Rough figures, taken from calculations and perturbed at random

## diamond cubic Si in Fd-3m, Al on Si's site next to Al on Si's site
approximate HSE06 results
acceptor ionization energy (0/−1): -0.29 eV

## monoclinic HfO$_{2}$ in P2$_{1}$/c, $\mathrm{Ca_{Hf}}$–$\mathrm{S_{O}}$ center
approximate HSE06 results
ε(0/−2) − E$_{v}$: 2.65 eV